A fitted model's guesses for materials that may not exist.

We ran ML-r2SCAN meta-GGA on Pt6Mg8Sb (R-3) and found that its G-modulus is 40.0 GPa. We ran ML-r2SCAN meta-GGA on Eu2Pd2Ga (C2/c) and found that its G-modulus is 24.8 GPa. We ran ML-r2SCAN meta-GGA on Th5Mo2O2 (Cmce) and found that its G-modulus is 35.9 GPa. When SnLi2SrSe4 (Ama2, #40) is calculated with ML-r2SCAN+rVV10, the G-modulus is 17.6 GPa. When TiAl2O5 (P31, #144) is calculated with ML-r2SCAN meta-GGA, the G-modulus is 109 GPa. When VBa2As (Fm-3m, #225) is calculated with ML-r2SCAN+rVV10, the G-modulus is 14.3 GPa. When Au7Nb (Pmmm, #47) is calculated with ML-DFT (PBEsol), the G-modulus is 32.0 GPa. We ran ML-r2SCAN+rVV10 on C20H24CuBr2O4 (P-1, #2) and found that its G-modulus is 5.5 GPa. We ran ML-r2SCAN meta-GGA on Al5IrTi (P4/mmm, #123) and found that its G-modulus is 73 GPa. When L21 SnNbRu2 is calculated with ML-r2SCAN meta-GGA, the G-modulus is 79 GPa. We ran ML-r2SCAN meta-GGA on GaAuSc (P-6m2, #187) and found that its G-modulus is 58 GPa. When Nb5Al4MgN10 (P3m1, #156) is calculated with ML-r2SCAN meta-GGA, the G-modulus is 171 GPa.